Estimates, from a fitted model

For each compound: ML-estimated volume per atom [Å³]; ML-estimated incompressibility [GPa]; ML-estimated formation enthalpy [eV/atom]; ML-estimated maximum zone-centre phonon frequency [meV]; ML-estimated point of fusion [K]
gadolinium boride GdB$_{5}$: 10.13 170 -0.52 152 3000
Li$_{2}$Mg$_{2}$Se$_{3}$S$_{2.4}$O$_{9.6}$ [No. 60]: 14.46 37 -1.8 142 780
Al$_{6}$Zn$_{4}$SO$_{12}$: 12.91 140 -2.8 101 2100
Pb$_{5}$SeO$_{8}$: 17.93 40 -1.1 92.2 1100
Na3SmMn3Se3O15: 13.50 65 -1.8 113 1200
CuH$_{7}$C$_{5}$OIN$_{2}$: 11.77 12 -0.14 416 520
CeCr2Se8: 23.4 37 -0.8 38.3 1100
Y$_{2}$B$_{3}$Rh$_{7}$: 13.85 200 -0.70 68.5 1900
strontium gadolinium nickel oxide SrGd$_{2}$NiO$_{5}$: 13.42 140 -3.0 92.5 2200
Cs-Ni-Au compound CsNi$_{0.1}$Au$_{0.9}$: 38.5 15 -0.29 13.3 760
barium tin hydride Ba$_{3}$SnH$_{2}$: 31.1 24 -0.66 72.4 1100
lanthanum lead sulfide La$_{2}$Pb$_{2}$S$_{5}$: 25.3 57 -1.6 35.7 1600
La$_{3}$B$_{4}$Ru$_{2}$: 16.83 110 -0.51 92.2 1700
Li$_{10}$B$_{9}$H$_{25}$: 9.13 18 -0.34 289 560
K$_{2}$CaY$_{2}$Nb$_{6}$Cl$_{21}$: 25.3 24 -1.9 49.3 900
MgH$_{6}$Cu$_{3}$S$_{6}$I$_{2}$: 18.47 25 -0.43 248 680